Estimates for ideal, clean interfaces

Q: What does ML-r²SCAN+rVV10 give for Cmcm YGe(001) on Pna21 CdP2(100) (remark: this method failed a lab check: work of separation)?
A: The work of separation is 1.28 J/m².